Surrogate-model predictions

zinc-blende CdTe, beryllium substituting for cadmium beside substitutional silver on the cadmium sublattice | ML-predicted HSE06 (remark: shallow levels aren't counted) | 0/-1 level, VBM-referenced 0.2 eV
bulk 2H-MoS2, Mg_Mo substitution beside F on the S site | ML-predicted HSE06 (remark: shallow levels aren't counted) | (-1/-2) level measured from the valence band maximum 0.79 eV
bulk hexagonal BN, extra Co atom between lattice sites paired with a single Y atom replacing B at nearest-neighbour distance | ML-HSE06 (remark: shallow levels aren't counted) | transition level above valence band (+1/0) 3.77 eV
monoclinic HfO2 (P21/c), Mn at an interstitial site immediately neighbouring a single O interstitial | estimated HSE06 (remark: shallow levels aren't counted) | ε(+3/+2) − E_V 1.59 eV